Learned estimates of DFT results for real and hypothetical materials.

Formula	Symmetry	Case	Functional	Remark	Formation energy (E_F = E_g/2) [eV]
P2Te2O9	Cc	F_Te, optimal growth conditions for forming the defect	ML-r2SCAN with HSE06 band edges	further charges may be stable	2.55